tetragonal AuTi2ZrP in #123 / ML-r2SCAN / sunlight absorbed by an opaque piece: 44.3 %